Wherever a method is named below, the value is a machine-learned estimate of what it would give, not a calculation or measurement. Some random noise has been added.

The ML-DFT-HSE06 functional places the trapping energy (energy released when the neutral cluster binds one more neutral interstitial) for the complex formed when interstitial W joins a dopant-vacancy complex of composition GaV in diamond-cubic Ge (Fd-3m, #227) at 3.14 eV.
The table lists the ML-r²SCAN+rVV10 interfacial work of separation (both surfaces relaxed, impurity retained by the one that binds it more strongly) for a layer of TiN(001) on a substrate of Ni₂B(101) with 8.8 atoms/nm² of Si sandwiched between them (remark: this method has passed no lab check, and failed one on pairs that react) as 0.9 J/m2.
Property: E_bind for neutral defects (isolated defects minus complex); system: a missing Zn atom complexed with the Ni interstitial in zinc-blende ZnSe (F-43m); ML-DFT-HSE06 value: about 3.95 eV.
Our ML-DFT-r2SCAN estimate of the dopant segregation energy for one S atom in place of a host Si atom in the interfacial region of Hf (hcp)/Si(100) (remark: an idealized interface) is about -3.19 eV.
Within ML-r²SCAN+rVV10, the relaxed work of separation (impurity left on the energetically preferred surface) for the Pb(111)/NaCl(110) interface with S at 10.0 atoms per nm² (remark: this method failed a lab check: a work of adhesion's change between two substrates) comes to about 0.3 J/m2.
Q: What is the ML-r²SCAN+rVV10 interfacial work of separation for Au(001) on MgO(001) with S impurities at 1.0e15 cm⁻² where the two meet (remark: this method failed a lab check: a work of adhesion's change between two substrates)? A: 0.9 J/m2.
At the ML-DFT-r2SCAN level, the solute segregation energy (energy with the dopant at its preferred interface site less that with it in the semiconductor) for N on the Si sublattice sitting between the Zr₂Si film and the SiGe(100) surface (remark: an idealized interface) is -4.6 eV.
With ML-DFT-r2SCAN, the work of separation for Ru(0001)/MoO₂(-101) with Zr at 0.62 monolayer coverage between film and substrate (remark: not checked against measurements) is 2.8 J/m2.
The binding energy (positive if they attract) (between neutral defects) that ML-DFT-HSE06 assigns to an interstitial Na atom paired with Nb at the B position in cubic BN (F-43m) is 0.6 eV.
For the (B_Si–B_Ge) defect complex in zinc-blende SiGe (F-43m, #216, ordered alloy), the E_b (> 0 is attractive) for neutral defects expected from ML-DFT-HSE06 is -0.3 eV.
ML-DFT-r2SCAN predicts the interface segregation energy (referenced to the dopant inside the semiconductor, negative if the best interface site attracts it) for a single C interstitial in the interfacial region of LaC₂/Si(100) (remark: an idealized interface) to be -3.4 eV.
The relaxed adhesion energy (work per area to split the interface, minimized over which surface keeps the impurity) that ML-DFT-r2SCAN assigns to an overlayer of CuZn(110) on N-ended tungsten carbide-type TaN(0001) with 6.1 atoms of Cl per square nanometre at the buried interface (remark: not checked against measurements) is 0.5 J/m2.
Within the ML-DFT-r2SCAN approximation, the solute segregation energy (energy with the dopant at its preferred interface site less that with it in the semiconductor) for substitutional C at the TiSi₂/Ge(100) interface (remark: an idealized interface) takes the value -1.7 eV.
The ML-DFT-HSE06 functional places the Eb (neutral pair from neutral constituents, positive = bound) for the Tiᵢ–Bᵢ complex in cubic CaF₂ at 1.5 eV.
At the ML-DFT-HSE06 level, the binding energy E$_b$ for neutral pair from neutral constituents (> 0 is attractive) for the $\mathrm{Hf_{Ge}}$-$\mathrm{Sn_{Ge}}$ associate in tetragonal germanium dioxide is about 0.09 eV.
In the case of PtSn₄ on Si(110) with the S_Si substitutional defect at the interface (remark: an idealized interface), the segregation energy (energy change on moving the dopant from inside the semiconductor to its most stable interface site) from ML-DFT-r2SCAN is -2.5 eV.
Note on an As-for-F substitution adjacent to Zr in an interstitial position in cubic calcium difluoride: association energy for neutral defects (> 0 is attractive) with ML-DFT-HSE06 is 6.2 eV.
